# Values estimated by a neural network (not simulated directly)

Task: estimate the ML-HSE06 on a learned potential's paths result for Mn migration by the vacancy mechanism in Ni6MnO8 (Fm-3m) (charge: 2, path: the easiest).
Answer: migration barrier E_m 2.43 eV

Q: What does ML-r2SCAN on a learned potential's paths give for H vacancy hopping in TbNiSnH (#62) (path: the easiest)?
A: The migration barrier E_m is 1.01 eV.